Estimates, from a fitted model

compound | ML-estimated band gap E_g [eV]
EuAu3Mn4O12 | 0.77
Ti2V2FeO10 | 1.8
Mg0.6Mn0.4SiN2 | 4.0
Na2CrS6Pd3 | 1.0
FeTe2O5Br0.94Cl0.06 | 2.3
ZnBi0.75Gd0.25O2Br | 3.1
BaNa2Ge0.1Sn0.9S4 (space group P31) | 3.2
Ca6Se5S | 3.9
Ca1.2Sr0.8ZnN2 | 1.8
Ir0.6365Ti0.0335S2 | 1.6
Tm2Zr2O7 | 4.8
Sb2TeO7 | 3.6
Cs1.6Rb0.4OsBr6 (space group Fm-3m) | 1.5
C9H9.98Br2OF0.02 | 3.0
RhCsS2 | 1.4
CScS2O6 | 5.5